Estimates, from a fitted model

For each compound: ML-estimated Debye temperature [K]; ML-estimated shear modulus [GPa]
YAsSi | 377, 53
La$_{3}$Ge | 186, 24
Fe$_{2}$Ir | 349, 90
Nd$_{2}$SmSbO$_{7}$ | 448, 80
Cs2Zn3Te4 (space group Fddd) | 151, 12
Tb$_{2}$Ni$_{2}$Pb | 219, 33
HfGa4H2 | 297, 45
MnSnB | 378, 61
Sm$_{0.09}$Ba$_{0.91}$Pd$_{3}$P | 207, 36
RbAuF$_{2}$ | 141, 8
Eu9In2P12Zn6 | 280, 37
EuNd$_{3}$ | 140, 13
YbFe$_{2}$As$_{2}$ | 232, 35
Cu$_{15}$Se$_{2}$ | 292, 40
LaGe$_{2}$Te$_{2}$ | 221, 27
Mg$_{2}$NbSi$_{2}$ | 486, 69
SrCu2As1.7Sb0.3 | 229, 26
Ce$_{2}$In$_{5}$Ir$_{2}$Pt$_{2}$ | 208, 44
Nd2Al2Tc2P2O15 | 457, 53
La0.98Nd0.02NiPO (space group P4/nmm) | 303, 43
Rh$_{2}$CH$_{6}$ | 373, 27
In$_{0.5}$Sn$_{0.5}$ | 137, 10
Si$_{0.51}$Ge$_{0.5}$Co$_{0.495}$Ni$_{0.495}$ | 441, 80
H$_{12}$Au | 173, 4.0